Si3N4 [P63/m] was studied in ML-PBEsol, where its high-frequency relative permittivity equals 4.30. hexagonal Sr3AlN3 [P63/m] was studied in ML-HSE06, where its high-frequency relative permittivity equals 5.15. monoclinic Sr2ZnI6 [Pc] was studied in ML-HSE06, where its high-frequency relative permittivity equals 3.68. Within ML-HSE06, CdSiAg2GeS6 [P4mm] is found to have a high-frequency relative permittivity of 5.27. Within ML-r2SCAN, orthorhombic CuMg2InSe4 [Pmn21] is found to have an ε_∞ (r2SCAN) of 6.19. monoclinic Ca9Te2PdN6 [P2/c] was studied in ML-HSE06, where its high-frequency relative permittivity equals 6.95. Within ML-HSE06, orthorhombic V3Ga5Co2O15 [Cmc21] is found to have a high-frequency relative permittivity of 4.26. Within ML-HSE06, orthorhombic Ga4SiGeSe8 [Pbam] is found to have a high-frequency relative permittivity of 7.13. Within ML-r2SCAN, orthorhombic LiCsS [Fddd] is found to have an ε_∞ (r2SCAN) of 3.61. Within ML-HSE06, CdGe4Bi2Se5S3 [P21] is found to have a high-frequency relative permittivity of 10.4. Within ML-r2SCAN+U and HSE06, monoclinic Fe15ScO24 [C2] is found to have a high-frequency relative permittivity of 5.32. monoclinic Ge2SiO6 [C2/m] was studied in ML-HSE06, where its high-frequency relative permittivity equals 3.13. Within ML-r2SCAN, tetragonal Na5(RuN2)2(N3) [I4cm] is found to have a high-frequency relative permittivity of 5.16. monoclinic Ag2Ga2Te3Se [C2] was studied in ML-HSE06, where its high-frequency relative permittivity equals 8.4. Within ML-HSE06, monoclinic Sr3Al2O6 (tristrontium aluminate) [P21] is found to have a high-frequency relative permittivity of 2.89. triclinic CaBeIn(AsO4)2(O2) [P1] was studied in ML-HSE06, where its high-frequency relative permittivity equals 3.10.